Estimated by a model fitted to DFT

LaRu$_{2}$(100) (Fd-3m)/Bi$_{2}$S$_{3}$(100) (Pnma) interface / ML-r²SCAN+rVV10 (remark: this method failed a lab check: work of separation) / work of separation: 1.9 J/m²
SrGa$_{4}$(101) (I4/mmm)/ZnAl$_{2}$Se$_{4}$(100) (I-4) interface / ML-r²SCAN+rVV10 (remark: this method failed a lab check: work of separation) / work of separation: 0.68 J/m²
CuInSe$_{2}$(101) (I-42d)/MgAl$_{2}$C$_{2}$(10-11) (P-3m1) interface / ML-r²SCAN+rVV10 / work of separation: 0.85 J/m²
NbB$_{2}$(10-11) (P6/mmm)/CaCl$_{2}$(010) (Pnnm) interface / ML-r²SCAN+rVV10 (remark: this method failed a lab check: work of separation) / work of separation: 0.64 J/m²
Ru$_{2}$Si(010) (Pnma)/Cs$_{2}$TeCl$_{6}$(110) (Fm-3m) interface / ML-r²SCAN+rVV10 (remark: this method failed a lab check: work of separation) / work of separation: 0.76 J/m²
ScB$_{12}$(110) (Fm-3m)/Tl(0001) (P6$_{3}$/mmc) interface / ML-r²SCAN+rVV10 / work of separation: 1.55 J/m²
Nb(110)/In$_{2}$O$_{3}$(01−12) (corundum structure) stack / ML-r²SCAN+rVV10 (remark: this method failed a lab check: a work of adhesion's change between two substrates) / work of separation: 3.37 J/m²
P-3m1 TiTe2(0001) on P63mc ZnO(10-10) / ML-r²SCAN+rVV10 (remark: this method failed a lab check: work of separation) / work of separation: 0.48 J/m²
ZrO$_{2}$(110) (Fm-3m)/Cs$_{2}$GeF$_{6}$(110) (Fm-3m) interface / ML-r²SCAN+rVV10 / work of separation: 0.58 J/m²
CsAu(110) (Pm-3m)/SrZrO$_{3}$(001) (Pnma) interface / ML-r²SCAN+rVV10 / work of separation: 0.89 J/m²
Pt(110) (Fm-3m)/Si(111) (Fd-3m) interface / ML-r²SCAN+rVV10 (remark: this method failed a lab check: work of separation) / work of separation: 4.21 J/m²
Pb(111) (Fm-3m)/FeP$_{2}$(010) (Pnnm) interface / ML-r²SCAN+rVV10 (remark: this method failed a lab check: work of separation) / work of separation: 1.23 J/m²
Ca$_{2}$Si(100) (Pnma)/Al$_{5}$C$_{3}$N(0001) (P6$_{3}$/mmc) interface / ML-r²SCAN+rVV10 / work of separation: 0.74 J/m²
ScSi(001) (Cmcm)/ZnS(110) (F-43m) interface / ML-r²SCAN+rVV10 (remark: this method failed a lab check: work of separation) / work of separation: 1.09 J/m²
HfO$_{2}$(110) (Pca2$_{1}$)/Ca$_{2}$Si(001) (Pnma) interface / ML-r²SCAN+rVV10 / work of separation: 2.04 J/m²
SrTe(100) (Fm-3m)/MgWO$_{4}$(010) (P2/c) interface / ML-r²SCAN+rVV10 / work of separation: 0.82 J/m²
YGa$_{2}$(10-11) (P6/mmm)/Pd$_{7}$Se$_{4}$(110) (P2$_{1}$2$_{1}$2) interface / ML-r²SCAN+rVV10 / work of separation: 2.55 J/m²
RbIO$_{3}$(11-20) (R3m)/Sr$_{2}$GeSe$_{4}$(100) (Ama2) interface / ML-r²SCAN+rVV10 / work of separation: 0.64 J/m²
PtTe$_{2}$(0001) (P-3m1)/Na$_{2}$Te(110) (Fm-3m) interface / ML-r²SCAN+rVV10 (remark: this method failed a lab check: work of separation) / work of separation: 0.33 J/m²
I4/mmm ZrAl3(001) on Fdd2 Ba3P4(110) / ML-r²SCAN+rVV10 (remark: this method failed a lab check: work of separation) / work of separation: 1.15 J/m²
Ca$_{3}$WO$_{6}$(001) (P2$_{1}$/c)/Tb$_{2}$O$_{2}$Te(101) (I4/mmm) interface / ML-r²SCAN+rVV10 / work of separation: 1.46 J/m²
P4/nmm TaMoN(001) on Pm-3m SrTiO3(100) / ML-r²SCAN+rVV10 (remark: this method failed a lab check: work of separation) / work of separation: 1.63 J/m²
Y$_{3}$Ge$_{4}$(001) (Cmcm)/NbAs(103) (I4$_{1}$md) interface / ML-r²SCAN+rVV10 / work of separation: 1.74 J/m²
ThS$_{2}$(100) (Pnma)/BaO(100) (Fm-3m) interface / ML-r²SCAN+rVV10 / work of separation: 0.42 J/m²